Surrogate-model predictions

Calculations on RbBr(100) covered by CuAu(001) with ML-estimated r2SCAN+rVV10 (remark: this method failed a lab check: work of separation) yield a work of separation of 0.48 J/m^2.